Surrogate-model predictions

With ML-estimated r2SCAN+rVV10, we obtain for Pa-3 PdSb2(100) on P63/mmc PtSb(10-11) a work of separation (WoS) of 1.63 J/m².
With ML-estimated r2SCAN+rVV10, we obtain for Pm-3m NbO(100) on Pm-3n Nb3Sn(100) a work of separation (WoS) of 3.49 J/m².
Calculations on a hexagonal tantalum disulfide (0001)/orthorhombic Ca$_{3}$VN$_{3}$(010) junction with ML-estimated r2SCAN+rVV10 (remark: this method failed a lab check: work of separation) yield a work of separation (WoS) of 1.51 J/m².
With ML-estimated r2SCAN+rVV10, we obtain for R-3m Sb2Te3(0001) on F-43m CuCl(110) a work of separation (WoS) of 0.28 J/m².
With ML-estimated r2SCAN+rVV10, we obtain for a CsCl-type PrHg(110)/tetragonal niobium tetratelluride (110) junction a work of separation (WoS) of 1.58 J/m².
With ML-estimated r2SCAN+rVV10, we obtain for an orthorhombic Cu$_{2}$SnTe$_{3}$(101)/trigonal tin disulfide (0001) junction (remark: this method failed a lab check: work of separation) a work of separation (WoS) of 0.37 J/m².
Calculations on a hexagonal LiPd(10$\bar{1}$0)/body-centered tetragonal indium(101) junction with ML-estimated r2SCAN+rVV10 yield a work of separation (WoS) of 2.55 J/m².
Calculations on a hexagonal gallium(II) sulfide (0001)/fluorite thorium dioxide (111) junction with ML-estimated r2SCAN+rVV10 yield a work of separation (WoS) of 0.38 J/m².
Calculations on an orthorhombic nickel germanide (011)/monoclinic niobium triselenide (10$\bar{1}$) junction with ML-estimated r2SCAN+rVV10 yield a work of separation (WoS) of 0.68 J/m².
Calculations on a cubic zirconium nitride (100)/hexagonal carbon(0001) junction with ML-estimated r2SCAN+rVV10 yield a work of separation (WoS) of 0.84 J/m².
With ML-estimated r2SCAN+rVV10, we obtain for a hexagonal tungsten disulfide (0001)/rhombohedral MgB$_{9}$N(0001) junction a work of separation (WoS) of 0.42 J/m².
Calculations on a hexagonal palladium monotelluride (10$\bar{1}$0)/gallium selenide (0001) [P6$_{3}$/mmc] junction with ML-estimated r2SCAN+rVV10 (remark: this method failed a lab check: work of separation) yield a work of separation (WoS) of 0.26 J/m².